## monoclinic WTe4Cl6 (C2/c)
ML-r²SCAN+rVV10 results
estimated band gap: 0.60 eV

## In0.625Ga0.375As0.625P0.375/Al0.4375Ga0.5625As0.0625Sb0.9375, (001) orientation, at the in-plane lattice constant of InP
ML-HSE06 + SOC results
remark: this method failed a lab check
electron barrier from the first layer into the second: 0.80 eV

## Hf (P63/mmc), dilute Ni solute
ML-DFT-r2SCAN results
heat of solution from its element: 0.69 eV

## hexagonal CaTa3Al4Ga2Mo5 (P63/mmc)
ML-DFT-r2SCAN results
estimated band gap: 0.00 eV

## β-In0.5Al0.5GaO3/β-AlGaO3, (010) orientation, at the in-plane lattice constant of β-Ga2O3
an ML model of a dielectric-dependent hybrid + SOC results
remark: this method failed a lab check
electron barrier from the first layer into the second: 1.20 eV

## orthorhombic Sr3P4(110)/trigonal SrZn2P2(0001) interface
ML-r²SCAN+rVV10 with HSE06 band edges results
valence offset (film less substrate): -0.25 eV

## BaMgVF6 (P-31c)
ML-r²SCAN+U results
remark: without LO-TO splitting
highest zone-center phonon frequency: 511 cm-1

## orthorhombic scandium vanadium rhodium antimonide (ScVRh2Sb2) (Pmn21)
ML-DFT-r2SCAN results
remark: without LO-TO splitting
highest zone-center phonon frequency: 277 cm-1